Predictions of a model fitted to DFT for possibly hypothetical materials (not first-principles results):

ML-r2SCAN+rVV10 with HSE06 band edges predicts that interstitial strontium (Sr_{i}) in strontium sulphide (space group Fm-3m, #225) (remark: further charges may be stable) has a transition level ε(+/0) measured from the VBM of 3.40 eV. ML-r2SCAN+U gives potassium hypomanganate (space group P213, #198) a formation enthalpy of -1.80 eV/atom. ML-r2SCAN gives Ti5Si3 on α-Ga2O3(0001) a specific interfacial energy of -2.90 J/m². ML-r2SCAN+rVV10 with HSE06 band edges predicts that the Sn(100)–α-silicon nitride-type Si3N4(10−10) interface has an electron injection barrier of 3.97 eV.